ML-HSE06 gives C10H11BrN4 in P-1 an electronic permittivity of 2.92.

ML-HSE06 predicts that CaGeI4 in Cmmm has an electronic permittivity of 5.08.

ML-HSE06 predicts that Ga9Sb13 in Amm2 has an electronic permittivity of 15.5.

ML-HSE06, on the structure from r2SCAN+U predicts that AlTe4V3O16 in P42/mmc has an electronic permittivity of 4.27.